Predictions of a model fitted to DFT (not calculations)

Compound	Symmetry	Theory	Result
tetragonal Ni9 Sn2 W1	P4/mmm	ML-r2SCAN	estimated Eg 0.0 eV
tetragonal Ag9 Bi4 Na3 O12	P4/mmm	ML-r2SCAN	modulus of elasticity in shear 19 GPa